Learned estimates of DFT results (not simulated directly):

[ML-r²SCAN] Ag5MnAs in P4/mmm: elastic shear modulus = 28.0 GPa